# Output of a DFT surrogate

Calculations on CaFe2O4 [P4122] with ML-r²SCAN, quasi-harmonic to first order yield a direction-averaged linear expansion coefficient αL(300 K) computed with the r2SCAN functional of 7.5 10⁻⁶/K.